Machine-learning estimates for possibly hypothetical materials (not calculations):

Calculations on monolayer SnO on Cu(100) with ML-r2SCAN+rVV10 yield an unrelaxed work of separation W_sep of 1.2 J/m2.
With ML-r2SCAN+rVV10, we obtain for monolayer GaS on Ca2N an unrelaxed work of separation W_sep of 1.4 J/m2.
With ML-r2SCAN+rVV10, we obtain for monolayer GeS on Ag(100) an unrelaxed work of separation W_sep of 0.8 J/m2.
Calculations on ZrS₂ monolayer/IrTe₂ with ML-r2SCAN+rVV10 yield an unrelaxed work of separation W_sep of 0.3 J/m2.